Task: estimate the ML-r2SCAN shifted to the HSE06 gap result for HfHF4 (No. 63).
Answer: V-number 59.5

Task: estimate the ML-r2SCAN + SOC result for AcBr2Cl (Cmcm).
Answer: spin-splitting parameter α of the valence band 0.0000 eV Å